Surrogate-model predictions

tetragonal ZrSiSe(001) deposited on cubic Ta₃Al₂C(100) was studied in ML-estimated r2SCAN+rVV10, where its separation work equals 1.56 J m⁻². Within ML-estimated r2SCAN+rVV10, F-43m BP(110) on P-3m1 ZrS2(0001) is found to have a separation work of 0.33 J m⁻². Within ML-estimated r2SCAN+rVV10, orthorhombic Pd₂B(101) deposited on rock-salt InTe(111) is found to have a separation work of 1.65 J m⁻². Within ML-estimated r2SCAN+rVV10, hexagonal VB₂(101̄1) deposited on bcc Li(110) is found to have a separation work of 2.27 J m⁻². Within ML-estimated r2SCAN+rVV10, Pm-3m TiRe(110) on Pm-3m NdZn(110) is found to have a separation work of 3.37 J m⁻². Within ML-estimated r2SCAN+rVV10, the Ga(010)–anti-anatase-type Mo₂N(001) interface (remark: this method has passed no lab check, and failed one on pairs that react) is found to have an ideal work of separation (W_sep) of 2.48 J m⁻². Within ML-estimated r2SCAN+rVV10, monoclinic In₂Ge₂O₇(110) deposited on tetragonal Sr₂ZnN₂(110) is found to have a separation work of 1.17 J m⁻². TaN(101̄1) [P6̄m2] deposited on L12 HfIr₃(100) was studied in ML-estimated r2SCAN+rVV10, where its separation work equals 5.44 J m⁻². rhombohedral SrSn₂As₂(0001) deposited on monoclinic PbTi₃O₇(001) was studied in ML-estimated r2SCAN+rVV10 (remark: this method failed a lab check: work of separation), where its separation work equals 0.49 J m⁻². Fe(110) on YB6(111) (calcium hexaboride structure) was studied in ML-estimated r2SCAN+rVV10 (remark: this method has passed no lab check, and failed one on pairs that react), where its ideal work of separation (W_sep) equals 3.15 J m⁻². Within ML-estimated r2SCAN+rVV10, AlB2-type YSi₂(101̄0) deposited on hexagonal Cr₂AlC(0001) is found to have a separation work of 3.91 J m⁻². Within ML-estimated r2SCAN+rVV10, hexagonal LaCu₂(0001) deposited on cubic Ir(111) is found to have a separation work of 3.87 J m⁻². Within ML-estimated r2SCAN+rVV10, Pm-3m FeRh(110) on Fm-3m ScB12(110) is found to have a separation work of 4.54 J m⁻². Within ML-estimated r2SCAN+rVV10, I4/mcm Mo2B(001) on Fm-3m TbAs(100) is found to have a separation work of 2.78 J m⁻². hexagonal Ti₃Se₄(101̄0) deposited on rhombohedral IrF₃(011̄2) was studied in ML-estimated r2SCAN+rVV10 (remark: this method failed a lab check: work of separation), where its separation work equals 1.91 J m⁻². Within ML-estimated r2SCAN+rVV10, P63mc Ru7B3(10-10) on Fm-3m RbBr(100) (remark: this method failed a lab check: work of separation) is found to have a separation work of 0.78 J m⁻². Within ML-estimated r2SCAN+rVV10, the Ba(110)–molybdenum disilicide-type WSi₂(110) interface (remark: this method has passed no lab check, and failed one on pairs that react) is found to have an ideal work of separation (W_sep) of 1.99 J m⁻². cubic YP(100) deposited on tetragonal Mo₂B(001) was studied in ML-estimated r2SCAN+rVV10, where its separation work equals 3.3 J m⁻². fluorite-type NiSi₂(111) deposited on hexagonal Mg(101̄0) was studied in ML-estimated r2SCAN+rVV10, where its separation work equals 1.77 J m⁻². Within ML-estimated r2SCAN+rVV10, cubic VH₂(111) deposited on rhombohedral NaYS₂(0001) (remark: this method failed a lab check: work of separation) is found to have a separation work of 0.3 J m⁻². Pm-3m Cu3Au(100) on P-3m1 Tm2O2S(0001) was studied in ML-estimated r2SCAN+rVV10 (remark: this method failed a lab check: work of separation), where its separation work equals 1.46 J m⁻². Within ML-estimated r2SCAN+rVV10, hexagonal Ho(101̄1) deposited on orthorhombic V₂C(010) is found to have a separation work of 3.8 J m⁻². Within ML-estimated r2SCAN+rVV10, F-43m ZnTe(100) on Fm-3m BaO(100) is found to have a separation work of 0.71 J m⁻². cubic HfW₂(111) deposited on orthorhombic Zr₃AlN(010) was studied in ML-estimated r2SCAN+rVV10, where its separation work equals 4.74 J m⁻². Bi(0001) on CaMoO4(001) (scheelite structure) was studied in ML-estimated r2SCAN+rVV10 (remark: this method failed a lab check: a work of adhesion's change between two substrates), where its ideal work of separation (W_sep) equals 0.27 J m⁻². monoclinic Ni₃Sn₄(100) deposited on D03 Fe₃Si(100) was studied in ML-estimated r2SCAN+rVV10, where its separation work equals 3.87 J m⁻². Within ML-estimated r2SCAN+rVV10, tetragonal Ti₅Si₄(101) deposited on cubic LaSn₃(110) is found to have a separation work of 2.33 J m⁻². hexagonal ZnO(0001)A deposited on orthorhombic BaPdS₂(110) was studied in ML-estimated r2SCAN+rVV10, where its separation work equals 1.17 J m⁻². cubic Ir(110) deposited on hexagonal Zr(101̄0) was studied in ML-estimated r2SCAN+rVV10, where its separation work equals 6.42 J m⁻². CsCl-type TbZn(111) deposited on hexagonal Hf₅Si₃(0001) was studied in ML-estimated r2SCAN+rVV10, where its separation work equals 2.99 J m⁻². orthorhombic W₂C(101) deposited on cubic HfO₂(111) was studied in ML-estimated r2SCAN+rVV10 (remark: this method failed a lab check: work of separation), where its separation work equals 1.93 J m⁻². rhombohedral SrCN₂(112̄0) deposited on tetragonal BaTiO₃(110) was studied in ML-estimated r2SCAN+rVV10, where its separation work equals 1.13 J m⁻².